README: all listed values are machine-learned estimates of what the stated method would give and should not be cited as calculations or measurements. Some random noise has been added.

Going by surrogate HSE, the E_bind for neutral defects (energy released on pairing) for the In–H complex (In_{C}–H_{C}) in diamond (C) should be 7.0 eV.
For a Co-on-Al substitution adjacent to N at an interstitial site in theta-alumina, the binding energy (> 0 is attractive) for neutral pair from neutral constituents expected from surrogate HSE is about 2.07 eV.
Modelling the Ni(111)/Ta-ended TaN(0001) (ε-TaN structure) junction incorporating 2.9 C atoms per square nanometre (remark: this method has passed no lab check, and failed one on pairs that react) with surrogate r2SCAN+rVV10, one finds that the relaxed work of separation is 5.3 J m-2.
Note on substitutional P on the Ge site at the interface of Sr<sub>5</sub>Ge<sub>3</sub> on Ge(110) (remark: an idealized interface): dopant segregation energy (best interface site relative to the semiconductor interior, negative if the interface is preferred) with surrogate r²SCAN is -1.8 eV.
The Eb (energy cost of separating the pair) for neutral defects that surrogate HSE assigns to a pair made of a F substitutional on O and a Cl substitutional on O (FO–ClO) in C-type Sc2O3 is -0.4 eV.
